# Neural-network predictions for materials that may not exist (not calculations)

When Fm-3m Na2S(111) on P63/mmc Ru(0001) is calculated with ML-r2SCAN+rVV10 (remark: this method failed a lab check), the work of separation is 1.00 J/m².
We ran ML-r2SCAN+rVV10 on a LaPd3(100)/PtF4(110) junction (remark: this method failed a lab check) and found that its work of separation is 3.29 J/m².
When Pm-3m CsCl(110) on P42/mnm TiO2(110) is calculated with ML-r2SCAN+rVV10 (remark: this method failed a lab check), the work of separation is 0.41 J/m².
We ran ML-r2SCAN+rVV10 on a KTbS2(0001)/SiO2(100) (P41212) junction (remark: this method failed a lab check) and found that its work of separation is 1.14 J/m².
When Fm-3m LiCl(100) on Immm NaC(011) is calculated with ML-r2SCAN+rVV10 (remark: this method failed a lab check), the work of separation is 0.25 J/m².
When a cubic ZrO2(111)/Sn(101) junction is calculated with ML-r2SCAN+rVV10 (remark: this method failed a lab check), the work of separation is 0.59 J/m².
When a SrWO4(101)/BaMg2Sb2(10-11) junction, fit 3 is calculated with ML-r2SCAN+rVV10 (remark: this method failed a lab check), the work of separation is 0.69 J/m².
When an YP(100)/CaZrO3(010) junction, fit 2 is calculated with ML-r2SCAN+rVV10 (remark: this method failed a lab check), the work of separation is 1.67 J/m².